Compound, Space group, Case, Functional, Remark, Result
Ga2Si2O7, P21/c, "interstitial Ga, in the growth that favours it most", ML-r2SCAN with HSE06 band edges, further charges may be stable, energy of defect formation with the Fermi level at the gap centre 1.61 eV
InTiSbO6, P-31c, Sb on the In site (Sb_{In}), "an ML model of the study of a defect (r2SCAN, against HSE06's band edges, with one trapped carrier's self-interaction removed)", further charges may be stable, "defect formation energy (DFE) with EF at the center of the band gap, under defect-favoring growth conditions -1.45 eV"
Mg2WPd9, P4/mmm, (001) surface, an ML model of the study of adsorption in HSE06+D4 (starting from r2SCAN's structures), -, HSE06-D4 adsorption energy of CH3 0.60 eV
Cr(110)–C-terminated antiperovskite-structured Ti3AlC(111) interface, -, -, ML-r2SCAN+rVV10, this method failed a lab check, reversible work per unit area to separate the interface into two free surfaces 4.89 J m-2
Ce3Al4Ge6 (10-12), P-3m1, -, ML-RPBE, -, ΔE_H (RPBE) -0.15 eV
Sc5MgIn4, Pmmm, -, ML-r2SCAN, -, estimated Eg 0.00 eV
Ti4Nb6SnO25, Pmma, -, ML-r2SCAN+U, without LO-TO splitting, highest phonon wavenumber at q = 0 (without LO–TO splitting) 943 cm-1
VMoB2 (001), Amm2, -, ML-r2SCAN, -, WF 4.07 eV